Surrogate-model predictions

| Crystal | Method | Remark | Work of separation [J/m^2] |
|---|---|---|---|
| Cmc21 Ca3Ti2O7(110)/P63mc AlN(11-20) junction | ML-estimated r2SCAN+rVV10 | - | 2.17 |
| P63/mmc Er(0001)/P6/mmm NbB2(10-11) junction | ML-estimated r2SCAN+rVV10 | - | 3.47 |
| Pm-3m ScRh3(110)/F-43m AlSb(110) junction | ML-estimated r2SCAN+rVV10 | this method failed a lab check: work of separation | 2.9 |
| Pm-3m ZrRh3(100)/Pm-3m ErMg(111) junction | ML-estimated r2SCAN+rVV10 | - | 4.07 |
| N-terminated Ti3AlN(001)/Li(110) interface | ML-estimated r2SCAN+rVV10 | this method has passed no lab check, and failed one on pairs that react | 1.62 |
| Fm-3m NdSe(100) on Fm-3m LuS(100) | ML-estimated r2SCAN+rVV10 | - | 0.83 |
| Fm-3m YH2(110) on P63/mmc K3As(10-10) | ML-estimated r2SCAN+rVV10 | this method failed a lab check: work of separation | 0.88 |
| P63/mmc Sr(10-11)/P63/mmc V2AlC(0001) junction | ML-estimated r2SCAN+rVV10 | - | 1.97 |
| Fm-3m Ag(100)/P-62m TaN(10-11) junction | ML-estimated r2SCAN+rVV10 | - | 2.01 |
| B-terminated ReB2(0001)/Ca(001) interface | ML-estimated r2SCAN+rVV10 | this method has passed no lab check, and failed one on pairs that react | 2.72 |
| Fm-3m NbN(100)/Pm-3n Mo3Ga(100) junction | ML-estimated r2SCAN+rVV10 | - | 3.14 |
| Fm-3m LaH2(111)/Fm-3m Rb2PtCl6(111) junction | ML-estimated r2SCAN+rVV10 | this method failed a lab check: work of separation | 2.06 |
| I4/mmm Ba2HfS4(110)/P-3m1 La2O3(0001) junction | ML-estimated r2SCAN+rVV10 | - | 0.95 |
| P-421c Pd4S(100)/Fm-3m Cu(111) junction | ML-estimated r2SCAN+rVV10 | - | 3.32 |
| Pm-3n V3Sn(110)/I-42m Zr3GeO8(001) junction | ML-estimated r2SCAN+rVV10 | this method failed a lab check: work of separation | 2.88 |
| P4/nmm TaMoN(001)/Fm-3m SrS(100) junction | ML-estimated r2SCAN+rVV10 | this method failed a lab check: work of separation | 0.87 |